Calculated results with some random noise added

approximate HSE gives C(O) in monoclinic HfO2 (#14) (remark: the host may rearrange around C_O(+6); C_O(+6) may not be converged) a transition level above valence band (+6/+4) of 2.21 eV.